# Machine-learning estimates for materials that may not exist (not simulated directly)

| Formula | Space group | System | Theory | Surface energy [J/m²] |
|---|---|---|---|---|
| Fe2Sb3 | R-3m | (10-11) surface | ML-r²SCAN+D4 | 0.61 |
| BaSr2Cu2 | P63/mmc, #194 | (20-21) surface | ML-r2SCAN meta-GGA | 0.42 |
| LiMgSi3As5 | Pna21, #33 | (110) surface | ML-r²SCAN+rVV10 | 0.74 |
| Sr4Sb2O | I4mm, #107 | (001) surface | ML-r2SCAN meta-GGA | 0.43 |
| Li9BaPd3 | C2/m, #12 | (001) surface | ML-r2SCAN meta-GGA | 0.50 |
| RbLaS2 | R-3m | (10-17) surface | ML-r²SCAN+rVV10 | 0.54 |
| Cu13Cd3 | Amm2, #38 | (001) surface | ML-r²SCAN+rVV10 | 1.30 |
| InSbSe | Pm, #6 | (100) surface | ML-r2SCAN meta-GGA | 0.16 |